# Output of a DFT surrogate for real and hypothetical materials

In0.375Al0.625As0.1875Sb0.8125/In0.0625Al0.9375As on InAs0.5Sb0.5(001) by ML-HSE06 + spin-orbit coupling (remark: this method failed a lab check) => valence band offset Ev(In₀.₃₇₅Al₀.₆₂₅As₀.₁₈₇₅Sb₀.₈₁₂₅) − Ev(In₀.₀₆₂₅Al₀.₉₃₇₅As) 0.26 eV
Na4Sc3GaS8 [R-3m] by ML-r²SCAN => effective mass of holes 0.94 m₀
Zr6CoNi2RhO9 [Pmn21] by ML-r²SCAN => bulk modulus B 188 GPa
film of IrPd on hafnium oxide by ML-r²SCAN (remark: a learned potential made the glass; this method failed a lab check) => effective metal work function 4.76 eV
iridium(110) contact to Ga₇Te₁₀(011̄2) by ML-r2SCAN+rVV10 with HSE06 band edges (remark: this method failed a lab check) => electron injection barrier 0.92 eV
Ge₀.₇₅La₀.₂₅O₁.₁₈N₀.₄₆ glass by ML-HSE06 (remark: a learned potential made the glass) => predicted bandgap energy with band tails included 3.82 eV
Ra3SbAsO8 [Cmce], (001) surface by ML-r2SCAN+rVV10 => ionization potential (IP) 4.71 eV
tetragonal Cr₂TiSnO₆ [I4₁md, #109] by ML-HSE06 => optical permittivity ε_opt 5.62